Source of all values: a machine-learned model estimating the named method's output, not calculations or measurements. Some random noise has been added.

ML-predicted HSE06 | Pd on the Ga sublattice as a nearest neighbour of Si on the O sublattice in Ga2O3 (C2/m) | pairing energy (isolated neutral defects minus neutral pair, positive if bound) | 3.1 eV
For reference, the ML-predicted HSE06 pairwise binding energy for a complex of the Na-on-W substitution and a single Al adatom at nearest-neighbour separation in monolayer WS2 (remark: all defects neutral) is 2.7 eV.
For the neutral binding energy (referenced to the two isolated neutral defects, positive if pairing is favoured) of O occupying one Se site and one Ti atom adsorbed on the sheet side by side in monolayer WSe2, ML-predicted HSE06 yields 2.11 eV.
The table lists the ML-predicted HSE06 complex binding energy (sum of the two neutral formation energies minus that of the neutral pair) for the nearest-neighbour configuration of substitutional P on the C site and Mn at a site normally held by C in C (Fd-3m) as 4.19 eV.
Checked the ML-predicted HSE06 binding energy (cost of moving the two defects far apart, all species neutral) for a single Ru interstitial immediately neighbouring the Co_i defect in wurtzite BeO and got about 0.29 eV.
Note that the ML-predicted HSE06 pair stabilization energy (energy saved by combining two neutral defects into a neutral complex) for the nearest-neighbour configuration of a vacancy left by a missing Ga atom and Pt substituting for Ga in Ga2O3 (C2/m) is 1.16 eV.
System: a complex of one Cr atom in an interstitial position and the Li_Be substitutional defect at nearest-neighbour separation in BeO (P63mc); functional: ML-predicted HSE06; neutral-pair binding energy: about 8.5 eV.
Turning to the first-neighbour pair formed by one Mn atom in an interstitial position and a single S atom replacing As in zinc-blende GaAs, the ML-predicted HSE06 pair binding energy (neutral charge states, negative if unbound) amounts to 0.36 eV.
Density functional theory with ML-predicted HSE06 puts the association energy (energy released on pairing, with all species neutral) for the first-neighbour pair formed by a single N interstitial and Zn at a site normally held by Sc in Sc2O3 at about 1.1 eV.
With the ML-predicted HSE06 functional, the neutral-pair binding energy for the 1NN complex of an interstitial Nb atom with one F atom in place of a host O atom in hexagonal La2O3 works out to 0.09 eV.
According to ML-predicted HSE06, the defect-pair binding energy (all species neutral, positive for attraction) for the nearest-neighbour configuration of an extra Mo atom between lattice sites and Na at a site normally held by Si in 4H-SiC equals 4.59 eV.
Within ML-predicted HSE06, the binding energy (neutral pair relative to its separate neutral parts, positive if bound) for a complex of the Ti_La substitutional defect and the O vacancy at nearest-neighbour separation in La2O3 (P-3m1) comes to about 0.1 eV.
With exchange and correlation described by ML-predicted HSE06, the defect binding energy (pair and separate parts all uncharged, positive means bound) for the Sc-on-Si substitution next to the Na interstitial in zircon, ZrSiO4 is 5.80 eV.
The ML-predicted HSE06 functional places the pair binding energy for Zn occupying one Si site as a nearest neighbour of substitutional Sr on the Si site in ZrSiO4 (I41/amd) (remark: all defects neutral) at 1.5 eV.
The ML-predicted HSE06 number for the neutral complex binding energy of Sb occupying one Mo site adjacent to Mg at a site normally held by Te in monolayer MoTe2 is about 1.5 eV.
Evaluating the complex binding energy (sum of the two neutral formation energies minus that of the neutral pair) for the W_C substitutional defect directly beside a substitutional Re atom in C with ML-predicted HSE06 gives 1.4 eV.
For a complex of a single Ti atom replacing Hf and a vacancy on the O sublattice at nearest-neighbour separation in HfSiO4, we find the ML-predicted HSE06 pair dissociation energy (energy needed to split the neutral pair into isolated neutral defects) to be 0.5 eV.
